Surrogate-model predictions

- film of Ta2C(01-11) on Cu(100): estimated r2SCAN+rVV10 ideal work of separation (W_sep) 3.5 J/m^2